Output of a DFT surrogate for possibly hypothetical materials (not first-principles results):

Formula, Method, Remark, Work of separation W_sep [J m⁻²]
Co (0001) [P6_3/mmc]/MgTe (11-20) [P6_3mc], ML-r2SCAN+rVV10, this method failed a lab check, 1.26
CuI (110) [F-43m]/BaTiO3 (210) [P4mm], ML-r2SCAN+rVV10, this method failed a lab check, 0.65
P-3m1 BaMg2Sb2(0001) on Imma Zn2SnO4(010) [spinel (110)], ML-r2SCAN+rVV10, this method failed a lab check, 2.21
BAs (110) [F-43m]/CuGaSe2 (101) [I-42d], ML-r2SCAN+rVV10, this method failed a lab check, 0.80
"CdGeAs2 (101) [I-42d]/Ba2ZnSb2 (010) [Ibam], lattice match 2", ML-r2SCAN+rVV10, this method failed a lab check, 0.67
Xe (100) [Fm-3m]/Cu2ZnSnS4 (001) [I-4], ML-r2SCAN+rVV10, this method failed a lab check, 0.19
Pt3Ge2 (001) [Pnma]/ZrSe2 (0001) [P-3m1], ML-r2SCAN+rVV10, this method failed a lab check, 0.59
MnIr (112) [P4/mmm]/MoTe2 (0001) [P6_3/mmc], ML-r2SCAN+rVV10, this method failed a lab check, 1.38
P42/mnm ZnF2(100) on I41/amd LuVO4(100), ML-r2SCAN+rVV10, this method failed a lab check, 1.34
WN (10-12) [P-6m2]/Cu2SiS3 (010) [Cc], ML-r2SCAN+rVV10, this method failed a lab check, 2.80
Ni (100) [Fm-3m]/La3TaO7 (110) [Cmcm], ML-r2SCAN+rVV10, this method failed a lab check, 1.36
RuAl (100) [Pm-3m]/SrWO4 (112) [I4_1/a], ML-r2SCAN+rVV10, this method failed a lab check, 1.38